Surrogate-model predictions for materials that may not exist.

[ML-r2SCAN with HSE06's shift] amorphous Te40.4O17.3N42.3 (remark: a learned potential made the glass; this method failed a lab check): predicted Tauc gap = 2.15 eV
[ML-r2SCAN with HSE06's shift] amorphous hafnium zirconium yttrium oxide (Hf0.59Zr0.26Y0.15O1.925) (remark: a learned potential made the glass; this method failed a lab check): predicted Tauc gap = 5.30 eV
[ML-r2SCAN with HSE06's shift] amorphous silicon lanthanum phosphorus magnesium oxide (Si0.63La0.18P0.12Mg0.07O1.9) (remark: a learned potential made the glass; this method failed a lab check): predicted Tauc gap = 6.72 eV
[ML-r2SCAN with HSE06's shift] amorphous S-Te-As (17 at.% Te and 5 at.% As, balance S) (remark: a learned potential made the glass; this method failed a lab check): predicted Tauc gap = 1.41 eV
[ML-r2SCAN with HSE06's shift] amorphous La67Sc33 oxide (remark: a learned potential made the glass; this method failed a lab check): predicted Tauc gap = 5.08 eV
[ML-r2SCAN with HSE06's shift] amorphous S-Y-Ag-Sb (22 at.% Y, 8 at.% Ag and 4 at.% Sb, balance S) (remark: a learned potential made the glass; this method failed a lab check): predicted Tauc gap = 2.09 eV
[ML-r2SCAN with HSE06's shift] amorphous Al45.1O29.7N25.3 (remark: a learned potential made the glass; this method failed a lab check): predicted Tauc gap = 4.18 eV
[ML-r2SCAN with HSE06's shift] amorphous Ge-Se-Si (41 at.% Se and 7 at.% Si, balance Ge) (remark: a learned potential made the glass; this method failed a lab check): predicted Tauc gap = 0.70 eV
[ML-r2SCAN with HSE06's shift] amorphous silicon tantalum yttrium oxide (Si0.47Ta0.37Y0.16O2.105) (remark: a learned potential made the glass; this method failed a lab check): predicted Tauc gap = 5.18 eV
[ML-r2SCAN with HSE06's shift] amorphous Si31.1Ba6.8O48.5N13.7 (remark: a learned potential made the glass; this method failed a lab check): predicted Tauc gap = 5.41 eV
[ML-r2SCAN with HSE06's shift] amorphous Se-Sb-Te (22 at.% Sb and 4 at.% Te, balance Se) (remark: a learned potential made the glass; this method failed a lab check): predicted Tauc gap = 1.11 eV
[ML-r2SCAN with HSE06's shift] amorphous tin zinc gallium tungsten oxide (Sn0.42Zn0.32Ga0.15W0.11O1.715) (remark: a learned potential made the glass; this method failed a lab check): predicted Tauc gap = 3.08 eV
[ML-r2SCAN with HSE06's shift] amorphous silicon boron phosphorus oxide (Si0.59B0.23P0.18O1.975) (remark: a learned potential made the glass; this method failed a lab check): predicted Tauc gap = 7.93 eV
[ML-r2SCAN with HSE06's shift] amorphous Te-Se-Ge-S (32 at.% Se, 17 at.% Ge and 7 at.% S, balance Te) (remark: a learned potential made the glass; this method failed a lab check): predicted Tauc gap = 0.94 eV
[ML-r2SCAN with HSE06's shift] amorphous Ta-Zn-Al-O (cation ratio Ta:Zn:Al = 84:9:7) (remark: a learned potential made the glass; this method failed a lab check): predicted Tauc gap = 4.71 eV
[ML-r2SCAN with HSE06's shift] amorphous Si32Ti27Sr21Fe20 oxide (remark: a learned potential made the glass; this method failed a lab check): predicted Tauc gap = 4.41 eV
[ML-r2SCAN with HSE06's shift] amorphous Ge4Te69Se27 (remark: a learned potential made the glass; this method failed a lab check): predicted Tauc gap = 0.61 eV
[ML-r2SCAN with HSE06's shift] amorphous Hf81Zn19 oxide (remark: a learned potential made the glass; this method failed a lab check): predicted Tauc gap = 5.25 eV
[ML-r2SCAN with HSE06's shift] amorphous Te-La-As (29 at.% La and 4 at.% As, balance Te) (remark: a learned potential made the glass; this method failed a lab check): predicted Tauc gap = 1.38 eV
[ML-r2SCAN with HSE06's shift] amorphous Fe57Si43 oxide (remark: a learned potential made the glass; this method failed a lab check): predicted Tauc gap = 4.36 eV
[ML-r2SCAN with HSE06's shift] amorphous Si62B38 oxynitride with 57% N (remark: a learned potential made the glass; this method failed a lab check): predicted Tauc gap = 4.87 eV
[ML-r2SCAN with HSE06's shift] amorphous magnesium silicon phosphorus oxide (Mg0.63Si0.29P0.08O1.41) (remark: a learned potential made the glass; this method failed a lab check): predicted Tauc gap = 5.63 eV
[ML-r2SCAN with HSE06's shift] amorphous Nb-Te-O (cation ratio Nb:Te = 89:11) (remark: a learned potential made the glass; this method failed a lab check): predicted Tauc gap = 3.99 eV
[ML-r2SCAN with HSE06's shift] amorphous titanium tantalum bismuth oxide (Ti0.46Ta0.39Bi0.15O2.12) (remark: a learned potential made the glass; this method failed a lab check): predicted Tauc gap = 4.05 eV
[ML-r2SCAN with HSE06's shift] amorphous Hf-P-O (cation ratio Hf:P = 88:12) (remark: a learned potential made the glass; this method failed a lab check): predicted Tauc gap = 5.59 eV
[ML-r2SCAN with HSE06's shift] amorphous In-S-Ge (35 at.% S and 21 at.% Ge, balance In) (remark: a learned potential made the glass; this method failed a lab check): predicted Tauc gap = 0.45 eV
[ML-r2SCAN with HSE06's shift] amorphous S71Ge29 oxide (remark: a learned potential made the glass; this method failed a lab check): predicted Tauc gap = 5.30 eV
[ML-r2SCAN with HSE06's shift] amorphous tantalum calcium magnesium hafnium oxide (Ta0.4Ca0.38Mg0.16Hf0.06O1.66) (remark: a learned potential made the glass; this method failed a lab check): predicted Tauc gap = 5.15 eV
[ML-r2SCAN with HSE06's shift] amorphous strontium aluminum zirconium yttrium oxide (Sr0.47Al0.31Zr0.14Y0.08O1.335) (remark: a learned potential made the glass; this method failed a lab check): predicted Tauc gap = 5.14 eV
[ML-r2SCAN with HSE06's shift] amorphous titanium indium tungsten gallium oxide (Ti0.72In0.14W0.1Ga0.04O2.01) (remark: a learned potential made the glass; this method failed a lab check): predicted Tauc gap = 3.97 eV
[ML-r2SCAN with HSE06's shift] amorphous Sr57Zr43 oxide (remark: a learned potential made the glass; this method failed a lab check): predicted Tauc gap = 5.08 eV
[ML-r2SCAN with HSE06's shift] amorphous indium aluminum tin oxide (In0.48Al0.29Sn0.23O1.615) (remark: a learned potential made the glass; this method failed a lab check): predicted Tauc gap = 2.63 eV